# Values estimated by a neural network for possibly hypothetical materials (not simulated directly)

Within ML-r²SCAN, Zr4Sc4Ag (P-1) is found to have a R at λ = 633 nm of 58.2 %.

Within ML-r²SCAN, CaIn4 (I4/m) is found to have a R at λ = 633 nm of 77.0 %.